A machine-learned model estimated all of the following values to approximate the stated functional; they are not calculations or measurements. Some random noise has been added.

[ML-predicted r2SCAN] The interfacial dopant segregation energy for Zn substituting for Ge at the plane of contact between SrSi and Ge(001) (remark: an idealized interface) is -1.4 eV.
When the Zn-on-Si substitution where W meets Si(111) (remark: an idealized interface) is treated with ML-predicted r2SCAN, the interface segregation energy (referenced to the dopant inside the semiconductor, negative if the best interface site attracts it) is -1.51 eV.
We report the ML-predicted r2SCAN bulk-to-interface transfer energy (dopant energy at the best interface site minus that in the semiconductor) for an extra Cu atom between lattice sites at the buried interface of amorphous Ti0.8Zr0.2O2-covered Ge(001) (remark: an idealized interface; a learned potential made the glass) as about -0.77 eV.
For a single Sb atom replacing Si at the interface between amorphous Zr0.7La0.3O1.85 and Si(001) (remark: an idealized interface; a learned potential made the glass), we find the ML-predicted r2SCAN interfacial segregation energy to be 0.0 eV.
In the ML-predicted r2SCAN description of an extra B atom between lattice sites in the interfacial region of Hf2Ga3/Ge(111) (remark: an idealized interface), the dopant segregation energy (best interface site relative to the semiconductor interior, negative if the interface is preferred) is -3.5 eV.
In the case of Te at a site normally held by Ge at the interface of Ge(111) with an overlayer of Sn (white tin) (remark: an idealized interface), the best-site segregation energy from ML-predicted r2SCAN is -2.0 eV.
ML-predicted r2SCAN | a single vanadium interstitial at an interface site in the CuAl/Si(001) stack (remark: an idealized interface) | energy of segregation (dopant at the optimal interface site minus dopant in the semiconductor) | -1.5 eV
Within ML-predicted r2SCAN, the dopant segregation energy (best interface site relative to the semiconductor interior, negative if the interface is preferred) for an interface between Tl and Si(001) containing an extra Zr atom between lattice sites (remark: an idealized interface) comes to -1.2 eV.
